Calculated results with some random noise added

[approximate HSE06] alpha-quartz SiO2 (P3221), C at a site normally held by Si paired with substitutional Mg on the Si site at nearest-neighbour distance (remark: C_Si–Mg_Si can rearrange into a lower defect): binding energy evaluated at mid-gap = 0.95 eV
[approximate HSE06] zinc-blende SiGe (F-43m), B on Ge's site next to Sn on Ge's site, an ordered alloy (remark: B_Ge–Sn_Ge(-1) can rearrange into a lower defect; Sn_Ge(0) can rearrange into a lower defect): binding energy with the Fermi level at the valence band's top = 0.14 eV
[approximate HSE06] C-type Sc2O3, complex of N at an O site and a H_i interstitial: pair binding energy at total charge 0 = 1.55 eV
[approximate HSE06] 2H-WS2, substitutional C on the S site as a nearest neighbour of N at a site normally held by S (remark: C_S–N_S(-2) has its parts in two layers): binding energy (positive if they attract) (C_S(-1) + N_S(-1) → C_S–N_S(-2)) = -0.6 eV
[approximate HSE06] wurtzite GaN, Cd at a site normally held by Ga with interstitial H as its nearest neighbour: association energy for Cd_Ga(-1) + H_i(+1) → Cd_Ga–H_i(0) = 1.67 eV
[approximate HSE06] h-BN (P63/mmc), Al_B-C_N complex: binding energy of the +1 complex = 0.6 eV
[approximate HSE06] hexagonal La2O3, substitutional N on the O sublattice next to a vacancy on the O site (remark: the host may rearrange around N_O(+2); a level of N_O–v_O may be missing): binding energy (positive if they attract) (N_O(+2) + v_O(+2) → N_O–v_O(+4)) = -0.06 eV
[approximate HSE06] InGaZnO4 (P2/m), complex of an empty Ga lattice site and N on the O sublattice at nearest-neighbour separation, an ordered alloy (remark: the host may rearrange around N_O–v_Ga(0); the host may rearrange around v_Ga(0); v_Ga can rearrange into a lower defect): binding energy in the neutral charge state = 3.39 eV
[approximate HSE06] θ-Al2O3, vacant oxygen site beside an oxygen vacancy: binding energy of the complex formed via v_O(0) + v_O(0) → v_O–v_O(0) = 0.07 eV
[approximate HSE06] Cu2O (Pn-3m), Na_Cu substitutional defect and Mg substituting for Cu side by side: binding energy (Fermi level at mid-gap) = 0.78 eV
[approximate HSE06] diamond cubic Si, first-neighbour pair formed by the Pt-on-Si substitution and a single Sb atom replacing Si: binding energy in the neutral charge state = 1.13 eV
[approximate HSE06] 3C-SiC, O at a site normally held by C next to a vacancy left by a missing Si atom (remark: v_Si can rearrange into a lower defect): complex binding energy, O_C(+2) + v_Si(-1) → O_C–v_Si(+1) = 3.18 eV
[approximate HSE06] diamond-cubic Ge (Fd-3m), Al_Ge substitutional defect immediately neighbouring B substituting for Ge: complex binding energy with E_F at the conduction band's bottom = -0.24 eV
[approximate HSE06] bixbyite In2O3, complex of Mg substituting for In and Mo in place of one In atom: binding energy of the pair in charge state +2 = 0.86 eV
[approximate HSE06] zircon, ZrSiO4, first-neighbour pair formed by Y at a site normally held by Zr and substitutional F on the O site: binding energy (attraction positive) for F_O(+1) + Y_Zr(-1) → F_O–Y_Zr(0) = 0.59 eV
[approximate HSE06] monoclinic ZrO2, nearest-neighbor pair of La substituting for Zr and F substituting for O: neutral-state association energy = 4.85 eV
[approximate HSE06] zinc-blende GaAs, Te_As-Te_As pair: binding energy for E_F pinned at the conduction band's bottom = -0.61 eV
[approximate HSE06] 2H-WSe2, N on Se's site next to O on Se's site: E_B (neutral) = 0.2 eV
[approximate HSE06] zinc-blende InP (F-43m), Cd on the In sublattice as a nearest neighbour of substitutional Be on the In site: binding energy (positive if they attract) (Be_In(-1) + Cd_In(-1) → Be_In–Cd_In(-2)) = -0.42 eV
[approximate HSE06] monoclinic HfO2, nearest-neighbour pair of the O interstitial and an extra O atom between lattice sites: binding energy (positive if they attract) (O_i(0) + O_i(+1) → O_i–O_i(+1)) = 0.07 eV
[approximate HSE06] zinc-blende ZnTe, P_Te-H_i complex: binding energy associated with P_Te(-1) + H_i(+1) → P_Te–H_i(0) = 1.01 eV
[approximate HSE06] wurtzite ZnO, nearest-neighbour pair of one Si atom in place of a host Zn atom and one Cu atom in place of a host Zn atom: binding energy in the neutral charge state = 1.28 eV
[approximate HSE06] bixbyite Y2O3, Ge on Y's site next to a vacancy of O: binding energy (positive if they attract) (Ge_Y(+1) + v_O(0) → Ge_Y–v_O(+1)) = 1.92 eV
[approximate HSE06] β-Ga2O3, complex of an interstitial O atom and one Hf atom in place of a host Ga atom at nearest-neighbour separation: binding energy (positive if they attract) (Fermi level at the conduction band's bottom) = 2.58 eV
[approximate HSE06] rhombohedral LaAlO3, F_O substitution beside a Ca atom occupying a La site: fixed-charge binding energy (q = 0) = 0.32 eV
[approximate HSE06] B3 AlAs, missing As atom beside Be at an Al site: fixed-charge binding energy (q = -1) = 0.52 eV
[approximate HSE06] fluorite CaF2, 1NN complex of one Na atom in place of a host Ca atom with the Na-on-Ca substitution: binding energy (attraction positive) for Na_Ca(-1) + Na_Ca(0) → Na_Ca–Na_Ca(-1) = 0.35 eV
[approximate HSE06] HfZrO4 (Pc), hydrogen interstitial beside tantalum replacing a hafnium atom, an ordered alloy: binding energy (positive if they attract) (Ta_Hf(+1) + H_i(-1) → Ta_Hf–H_i(0)) = 0.57 eV
[approximate HSE06] hafnon, HfSiO4, Si_Hf-Si_Hf pair (remark: some electrons of Si_Hf–Si_Hf(-4) may be the host's own; Si_Hf–Si_Hf(-4) may not be converged): complex binding energy for total charge -4 = 0.2 eV
[approximate HSE06] In0.5Ga0.5As, with In and Ga in alternate (001) planes (the real alloy is mostly random), one Te atom in place of a host As atom as a nearest neighbour of substitutional Si on the Ga site: E_B (neutral) = -1.07 eV
[approximate HSE06] C (Fd-3m), complex of As at a site normally held by C and an interstitial C atom at nearest-neighbour separation: association energy for As_C(+1) + C_i(0) → As_C–C_i(+1) = 1.1 eV
[approximate HSE06] quartz-type GeO2, one Y atom in place of a host Ge atom adjacent to one Al atom in place of a host Ge atom (remark: Al_Ge–Y_Ge can rearrange into a lower defect; Y_Ge can rearrange into a lower defect): binding energy with pair and constituents neutral = 1.51 eV